{"compound": "monoclinic NaLiZnP2O7", "space_group": "P21/c", "method": "ML-r²SCAN", "electron effective mass [m₀]": 0.56}
{"compound": "amorphous ZrTaZnOx (Zr:Ta:Zn = 48:28:24)", "method": "ML-r²SCAN", "remark": "a learned potential made the glass", "static relative permittivity εr": 21.1}